a (001)-oriented V<sub>3</sub>SbO surface (space group P-1) was studied in ML-r2SCAN+rVV10, where its work function equals 4.13 eV. Within ML-DFT-r2SCAN, a (102)-oriented Zr<sub>2</sub>CO surface (space group I4<sub>1</sub>/amd) is found to have a work function of 2.43 eV. Within ML-DFT-PBEsol, a (0001)-oriented SrY<sub>2</sub>SnTe<sub>2</sub> surface (space group P-3m1) is found to have a work function of 1.98 eV. a (133)-oriented Ti<sub>2</sub>WCoB<sub>3</sub> surface (space group Fmmm) was studied in ML-DFT-r2SCAN, where its work function equals 4.47 eV. a (10-10)-oriented La<sub>5</sub>Sn<sub>3</sub>C surface (space group P6<sub>3</sub>/mcm) was studied in ML-DFT-r2SCAN, where its work function equals 4.15 eV. Within ML-DFT-r2SCAN, a (11-22)-oriented Hf<sub>7</sub>N surface (space group P6<sub>3</sub>/mmc) is found to have a work function of 3.75 eV. a (001)-oriented W<sub>3</sub>AlB<sub>3</sub> surface (space group Cmcm) was studied in ML-DFT-r2SCAN, where its work function equals 4.37 eV. The (001) surface of Os5InO2 (space group I4/mcm) was studied in ML-DFT-r2SCAN, where its work function equals 4.97 eV. a (0001)-oriented HgHf<sub>2</sub>Si<sub>2</sub>N<sub>3</sub> surface (space group P6<sub>3</sub>/mmc) was studied in ML-DFT-r2SCAN, where its work function equals 4.55 eV. Within ML-DFT-r2SCAN, the (170) surface of ZnY2B2 (space group Cmmm) is found to have a work function of 3.14 eV. The (100) surface of Zr4Co3SiIr4Rh2 (space group P4/mcc) was studied in ML-DFT-r2SCAN, where its work function equals 4.24 eV. a (001)-oriented Sc<sub>2</sub>Zn<sub>3</sub>Ge surface (space group Fmmm) was studied in ML-DFT-r2SCAN, where its work function equals 3.50 eV. a (110)-oriented YZrN<sub>2</sub> surface (space group P4/nmm) was studied in ML-DFT-r2SCAN, where its work function equals 1.74 eV. a (111)-oriented Pd<sub>2</sub>TiSn surface (space group Fm-3m) was studied in ML-DFT-r2SCAN, where its work function equals 4.77 eV. Within ML-DFT-r2SCAN, the (10-14) surface of Nb3B (space group R-3c) is found to have a work function of 3.69 eV. a (112)-oriented Pb<sub>3</sub>BiTe<sub>2</sub> surface (space group I4/mmm) was studied in ML-DFT-r2SCAN, where its work function equals 4.09 eV. Within ML-DFT-r2SCAN, the (101) surface of Sc4Ni4Sn6Pt (space group P4/mbm) is found to have a work function of 4.11 eV. Within ML-r2SCAN+rVV10, a (151)-oriented Mn<sub>5</sub>Sn surface (space group Cmmm) is found to have a work function of 4.11 eV. The (0001) surface of LaGaAu2Zn2 (space group P-3m1) was studied in ML-DFT-r2SCAN, where its work function equals 3.55 eV. a (001)-oriented Ta<sub>2</sub>Zr<sub>3</sub>C<sub>4</sub> surface (space group C2/m) was studied in ML-DFT-r2SCAN, where its work function equals 3.44 eV. Within ML-DFT-r2SCAN, a (001)-oriented YIr<sub>5</sub>Si<sub>2</sub> surface (space group Immm) is found to have a work function of 3.75 eV. a (103)-oriented LaFe<sub>2</sub>Si<sub>2</sub>C surface (space group I4/mmm) was studied in ML-DFT-r2SCAN, where its work function equals 3.71 eV. a (0001)-oriented Rh<sub>2</sub>IrIn<sub>4</sub> surface (space group R-3m) was studied in ML-DFT-PBEsol, where its work function equals 4.32 eV. a (101)-oriented Au<sub>2</sub>ZnSn<sub>3</sub> surface (space group P4/nmm) was studied in ML-DFT-r2SCAN, where its work function equals 4.34 eV. a (20-21)-oriented CaIrO<sub>3</sub> surface (space group P-3) was studied in ML-DFT-r2SCAN, where its work function equals 4.46 eV. The (151) surface of Tb3Mg4Mn3AlB22 (space group Cmmm) was studied in ML-DFT-r2SCAN, where its work function equals 4.02 eV. a (021)-oriented Sr<sub>2</sub>Mg<sub>5</sub>Zn<sub>3</sub> surface (space group Ibam) was studied in ML-DFT-r2SCAN, where its work function equals 3.23 eV. a (01-12)-oriented Mn<sub>7</sub>Pt<sub>6</sub> surface (space group R-3m) was studied in ML-DFT-r2SCAN, where its work function equals 4.42 eV. Within ML-DFT-r2SCAN, a (401)-oriented CrFe<sub>2</sub>Ga<sub>3</sub> surface (space group Cmmm) is found to have a work function of 4.49 eV. a (100)-oriented SnTaTe<sub>3</sub> surface (space group P2<sub>1</sub>/m) was studied in ML-DFT-r2SCAN, where its work function equals 4.55 eV. Within ML-r2SCAN+rVV10, a (3-2-12)-oriented Os<sub>2</sub>PoTe<sub>3</sub> surface (space group R-3) is found to have a work function of 4.63 eV. The (011) surface of Y2PdSi (space group Amm2) was studied in ML-DFT-r2SCAN, where its work function equals 3.15 eV.